Machine-learning estimates, not calculations

4H-SiC, one Ti atom in place of a host Si atom as a nearest neighbour of the Y_C substitutional defect by ML-estimated HSE06 -> binding energy, neutral complex from neutral partners 1.03 eV
bixbyite Sc2O3, vacancy on the Sc sublattice paired with the Li-on-Sc substitution at nearest-neighbour distance by estimated HSE06 -> neutral-state association energy 1.59 eV
β-Si3N4, nearest-neighbour configuration of C on the Si sublattice and Se substituting for N by ML-estimated HSE06 -> binding energy (positive if they attract) (C_Si(-2) + Se_N(-1) → C_Si–Se_N(-3)) 3.08 eV
monoclinic Ga2O3, C on O's site next to interstitial N by estimated HSE06 -> energy lowering upon pairing, C_O(0) + N_i(0) → C_O–N_i(0) 1.67 eV